Neural-network predictions for known or invented materials (not calculations).

Task: estimate the ML-r2SCAN result for AgAl2Au9Nb3 (space group #127).
Answer: ħω_p (intraband, unscreened) 4.58 eV

Q: What does ML-r2SCAN give for Ca4Co2Rh (space group I-42d)?
A: The ħω_p (intraband, unscreened) is 1.85 eV.

Q: What does ML-r2SCAN give for Hf6Ir (space group #65)?
A: The ħω_p (intraband, unscreened) is 3.32 eV.

Q: What does ML-r2SCAN give for Ag2Ga2Zn5 (space group #12)?
A: The ħω_p (intraband, unscreened) is 6.73 eV.

Task: estimate the ML-r2SCAN+rVV10 result for AsNi2Te3 (space group #12).
Answer: ħω_p (intraband, unscreened) 3.78 eV

Q: What does ML-r2SCAN give for Ge7Mg6Ni16 (space group #225)?
A: The ħω_p (intraband, unscreened) is 2.83 eV.

Task: estimate the ML-r2SCAN result for Pa2SiAg4B9 (space group Imm2).
Answer: ħω_p (intraband, unscreened) 2.51 eV

Task: estimate the ML-r2SCAN result for AlMgN2Zr4 (space group #187).
Answer: ħω_p (intraband, unscreened) 3.06 eV

Q: What does ML-r2SCAN give for C2GaSbTi4 (space group #187)?
A: The ħω_p (intraband, unscreened) is 4.10 eV.

Q: What does ML-r2SCAN give for Y2Pd3NbGe4 (space group P-1)?
A: The ħω_p (intraband, unscreened) is 2.69 eV.

Q: What does ML-r2SCAN give for AlCu2Sr (space group #59)?
A: The ħω_p (intraband, unscreened) is 4.81 eV.

Q: What does ML-r2SCAN give for Yb2PdSi2 (space group P4/mbm)?
A: The ħω_p (intraband, unscreened) is 2.29 eV.